The following values are all machine-learning estimates of the named functional's results, rather than calculations or measurements. Some random noise has been added.

For an interstitial Pd atom at the boundary between Ge(110) and a film of IrGe (remark: an idealized interface), ML-predicted DFT-r2SCAN gives the segregation energy (best interface site versus semiconductor bulk, negative values favour pile-up) as -1.36 eV.
Our ML-predicted DFT-r2SCAN estimate of the relaxed adhesion energy (work per area to split the interface, minimized over which surface keeps the impurity) for RuAl(110)/β-gallia-type Al2O3(100) with P impurities at 5.1e14 cm⁻² between film and substrate (remark: not checked against measurements) is about 0.2 J/m2.
System: the Mg-on-Si substitution at the plane of contact between NiSi2 and SiGe(100) (remark: an idealized interface); functional: ML-predicted DFT-r2SCAN; segregation energy (negative when the best interface site is more stable than a site inside the semiconductor): about -2.89 eV.
With the ML-predicted r2SCAN+rVV10 functional, the separation energy per unit area (after relaxation, impurity kept on the side that minimizes the energy) for IrSi(011) coated with Ru(0001), with Cl impurities at 2.6e14 cm⁻² at the boundary (remark: this method has passed no lab check, and failed one on pairs that react) works out to about 1.8 J/m2.
The ML-predicted DFT-HSE06 value of the binding energy for neutral defects (energy released on pairing) for the (Ag$_{i}$ + Ta$_{Ga}$) complex in CuAu-I ordered In$_{0.5}$Ga$_{0.5}$As (long-range-ordered alloy) is about 1.0 eV.
For W(110) bonded to TiN(110) with 0.91 ML of O in between (remark: this method has passed no lab check, and failed one on pairs that react), we find the ML-predicted r2SCAN+rVV10 work of separation after relaxation to be 2.32 J/m2.
